At the ML-r2SCAN level, Mg2PdPt (Fm-3m) shows a total solar absorptance of an opaque surface of 26.2 %.
According to ML-r2SCAN, Pt2ScSn2Y (I4/m) has a minimum plasma energy ħω_p of 2.89 eV.
At the ML-r2SCAN+rVV10 level, AuRbS2SeU (Cmcm) (T/K = 300) shows a cutoff frequency for 90% of the phonon heat transport of 95 1/cm.
According to ML-r2SCAN+rVV10, bismuth-arsenic-selenium glass (6 at.% Bi, 22 at.% As and 72 at.% Se) (remark: a learned potential made the glass) has an average bond distance of 2.456 Å.
According to ML-r2SCAN, Ga2GeSc (I4/mmm) has a hyperbolic bandwidth of 0.000 eV.
According to ML-r2SCAN, YSc7Zn8Ir8Pd8 (R3m) has a reflectance (λ = 633 nm) of 59.1 %.
According to ML-r2SCAN, CrGeRu2 (Pm) has a bare conduction-electron plasma energy Ep of 2.43 eV.
At the ML-r2SCAN level, LaRh2Zn10 (Fmmm) shows an imaginary part of the interband dielectric function at 0.75 eV of 73.
According to ML-r2SCAN, Au3Sc4Se (P4/mmm) has a hyperbolic bandwidth of 0.000 eV.
At the ML-r2SCAN level, AgAu4In3Zr2 (P-4m2) shows an imaginary part of the interband dielectric function at 0.5 eV of 62.
At the ML-r2SCAN+U level, N2Te (P-1) shows an isochoric specific heat capacity (298 K) of 0.366 J/g·K.
At the ML-r2SCAN level, C6SeTa5 (C2/m) shows an imaginary permittivity ε″ at 633 nm of 13.7.